{"compound": "LaTaO4", "space_group": "P2_1/c, No. 14", "system": "Cu at an interstitial site (Cu(i))", "method": "ML-r²SCAN, against HSE06's band edges", "deepest defect level measured from the nearest band edge [eV]": 1.89}
{"compound": "glassy Ca82Zr10La8", "method": "ML-DFT-r2SCAN", "remark": "a learned potential made the glass", "average nearest-neighbor bond length [angstrom]": 3.575}
{"compound": "Pnma Co2Si(101) on I41/amd HfSiO4(100)", "method": "ML-r²SCAN+rVV10 with HSE06 band edges", "remark": "this method failed a lab check", "Schottky barrier height for holes [eV]": 4.55}
{"compound": "Cs2MnH9", "space_group": "P-62m, No. 189", "method": "ML-r²SCAN shifted to the HSE06 gap", "threshold energy for direct absorption of 1 per micrometer [eV]": 5.37}
{"compound": "CuC3NH4I", "space_group": "P-1, No. 2", "method": "ML-GW (G0W0@r²SCAN)", "estimated Eg (direct) [eV]": 2.31}
{"compound": "Cu2BeSiS4", "space_group": "I-42m, No. 121", "system": "Ni substitutional on Si (Ni(Si))", "method": "ML-r²SCAN with HSE06 band edges", "remark": "further charges may be stable", "(-1/0) acceptor level below the conduction band [eV]": 2.09}
{"compound": "Rb2SeCl6", "space_group": "Fm-3m, No. 225", "method": "ML-r²SCAN+rVV10", "estimated Eg (direct) [eV]": 2.78}
{"compound": "W3Se2S4", "space_group": "P3m1, No. 156", "method": "ML-r²SCAN and r²SCAN+rVV10", "max. polar LO freq. [1/cm]": 441}